About these data: all values are estimated by a machine-learned model of the named method and are neither calculated nor measured. Some random noise has been added.

The impurity-modified work of separation that surrogate r2SCAN+rVV10 assigns to Ag(001)/TiN(110) (rock salt structure) with B at a coverage of 0.22 ML between film and substrate (remark: this method has passed no lab check, and failed one on pairs that react) is 1.79 J/m2.
For reference, the surrogate r2SCAN+rVV10 relaxed work of separation (cost per unit area of detaching the film, with the impurity on the more favourable face) for a film of Ni(111) on N-ended Ta2N(11-21) (ε-Fe2N structure) with 1.1e15 atoms/cm² of F at the interface (remark: this method has passed no lab check, and failed one on pairs that react) is about 0.7 J/m2.
For Ru(0001)/HfO2(001) (baddeleyite structure) with F at 1/2 monolayer coverage between film and substrate (remark: this method failed a lab check: a work of adhesion's change between two substrates), the surrogate r2SCAN+rVV10 relaxed interfacial work of separation is 2.33 J/m².
Within surrogate r2SCAN, the relaxed separation work (lower of the values for leaving the impurity on the film or on the substrate) for La(111) in contact with Al-ended 312 MAX-type Ti3AlC2(0001) across an interface containing an amount of S equivalent to 3/4 ML (remark: not checked against measurements) comes to 1.15 J/m2.
What does surrogate r2SCAN give for the work of separation of Ru(0001) deposited over 1.4e15 S atoms per square centimetre on LiAlO2(100) (γ-LiAlO2 structure) (remark: not checked against measurements)? 0.0 J/m².
Estimated interfacial work of separation for ThO2(110) (fluorite structure) coated with Cr(110), with 13.6 O atoms per square nanometre at the boundary (remark: this method failed a lab check: a work of adhesion's change between two substrates) (surrogate r2SCAN+rVV10): 1.2 J/m2.
In the case of an overlayer of Rh(111) on monazite-type LaPO4(010) with Mn at 8.1 atoms per nm² at the buried interface (remark: this method failed a lab check: a work of adhesion's change between two substrates), the relaxed work of adhesion from surrogate r2SCAN+rVV10 is about 0.8 J/m2.
Note that the surrogate r2SCAN interfacial work of separation (both surfaces relaxed, impurity retained by the one that binds it more strongly) for the Ca(001)/WC-ended W2C(110) (ζ-Fe2N structure) junction incorporating B at an areal density of 1.7 nm^-2 (remark: not checked against measurements) is 2.2 J/m2.
Property: interfacial work of separation; system: Sn(100) bonded to V-ended V2AlC(0001) (211 MAX structure) with N impurities at 5.2e14 cm⁻² in between (remark: this method has passed no lab check, and failed one on pairs that react); surrogate r2SCAN+rVV10 value: about 1.82 J/m².
With surrogate r2SCAN, the relaxed film-substrate work of separation for TiB(210) (FeB structure) coated with Ti(0001), with N at 0.38 monolayer coverage at the boundary (remark: not checked against measurements) is 3.82 J/m2.
As for Os(0001) on BeO(11-20) (wurtzite structure) with S at a dose of 1.4e15 cm^-2 where the two meet (remark: this method failed a lab check: a work of adhesion's change between two substrates), the relaxed interfacial work of separation with surrogate r2SCAN+rVV10 comes out at 0.4 J/m².
With the surrogate r2SCAN functional, the film-substrate work of separation (including relaxation, with the impurity remaining on the surface where it is more stable) for an overlayer of Ag(111) on Ta-ended TaN(0001) (tungsten carbide structure) with Cl at 9.6 atoms per nm² at the buried interface (remark: not checked against measurements) works out to 0.1 J/m2.
Based on surrogate r2SCAN, the relaxed film-substrate work of separation for the Ta(110)/CaF2(111) (fluorite structure) interface after the addition of B at 1/4 monolayer coverage (remark: not checked against measurements) is estimated at 0.5 J/m².
The surrogate r2SCAN result for the interfacial work of separation of MoSi-ended A15-type Mo3Si(001) covered first with 11.6 atoms of N per square nanometre and then with Cu(111) (remark: not checked against measurements) is about 1.47 J/m².
The work of separation (relaxed, with the impurity staying on whichever surface gives the lower energy) for a layer of Ir(111) on a substrate of orthorhombic perovskite-type CaSnO3(001) with 2.2e14 atoms/cm² of S sandwiched between them (remark: not checked against measurements), according to surrogate r2SCAN, is 0.5 J/m².
The relaxed interfacial work of separation for V(110) deposited over 10.7 P atoms per square nanometre on lithium niobate-type LiTaO3(10-10) (remark: this method failed a lab check: a work of adhesion's change between two substrates), according to surrogate r2SCAN+rVV10, is 0.58 J/m2.
